Estimated by a model fitted to DFT

[ML-HSE06] cubic scandium oxide [Ia-3], Sc–Cu complex (Sc_{i}–Cu_{Sc}): pair binding energy (energy released on pairing) for neutral defects = 7.95 eV